Estimated by a model fitted to DFT

P-3m1 Mg3Sb2(10-11) on P212121 BaGeO3(001) | ML-r2SCAN+rVV10 | W_sep: 0.73 J/m²